## BaCu2O2(100) (I41/amd) deposited on CuInS2(101) (I-42d)
ML-r2SCAN+rVV10 results
interface dipole: -1.7 eV

## Be5CaN4 in Cm, at a temperature of 300 K
ML-r2SCAN meta-GGA results
median speed (heat carriers): 5.5 km/s

## ClCsS2Te in P21/m
ML-r2SCAN shifted to the HSE06 gap results
efficiency of an ideal solar cell 0.5 μm thick by direct absorption: 16 %

## C3FLaO9Ra2 in P21/m, (201) facet
ML-r2SCAN meta-GGA results
filled surface states above valence top: 0.27 eV

## Br4InLa in P1
ML-r2SCAN+rVV10 shifted to the HSE06 gap results
refractive index at 589 nm: 2.1

## Y2Ni3Ga in R-3m
ML-r2SCAN meta-GGA results
highest plasma frequency: 5.1 eV

## Bi6IrO12 in R-3, (10-10) facet, from the bulk band edges
ML-HSE06 hybrid DFT results
electron affinity: 3.7 eV

## Na5FeF4 in Cm
ML-r2SCAN shifted to the HSE06 gap results
efficiency of an ideal solar cell 0.5 μm thick by direct absorption: 13 %

## NiV2O6 in Pbcn, at 300 K
ML-r2SCAN meta-GGA results
frequency below which heat is carried (90%): 234 cm-1

## GaRh4Sb3 in I4/mmm
ML-r2SCAN meta-GGA results
sunlight absorbed by an opaque piece: 43 %

## CaNpO8Y2 in Cmmm
ML-r2SCAN meta-GGA results
density: 5.7 g/cm³

## Mn2YSb in Fm-3m
ML-r2SCAN meta-GGA results
elastic constant (C44): 52 GPa